* Mg-Bi compound Mg₈Bi₃ [P1̄]: ML-r²SCAN plasma frequency 3.83 eV
* lanthanum tungsten arsenide LaW₂As₅ [P2₁]: ML-r2SCAN+rVV10 plasma frequency 1.25 eV
* Ca3La2ZnGa2 [I-4m2]: ML-r²SCAN plasma frequency 2.06 eV
* La4Cu6AgRh [Pmm2]: ML-r²SCAN plasma frequency 3.45 eV
* Ga₂In₂Zn₄AlCa [Fm3̄m]: ML-r²SCAN plasma frequency 6.39 eV
* SeMoC2 [Pnma]: ML-r²SCAN plasma frequency 2.55 eV
* vanadium carbide VC [Fm3̄m]: ML-r²SCAN plasma frequency 6.33 eV
* manganese cobalt boride Mn₃CoB₄ [Pm]: ML-r²SCAN plasma frequency 2.88 eV
* La-Co compound La₂Co [P4₂/mnm]: ML-r²SCAN plasma frequency 2.68 eV
* Ca-Pt-Al compound Ca₃PtAl₅ [P6̄2m]: ML-r²SCAN plasma frequency 3.87 eV
* La-Rh-Al-Cu compound La₂Rh₄AlCu₃ [P4̄m2]: ML-r²SCAN plasma frequency 3.10 eV
* La-Cu-Ga compound La₂Cu₃Ga₅ [P4̄m2]: ML-r²SCAN plasma frequency 4.66 eV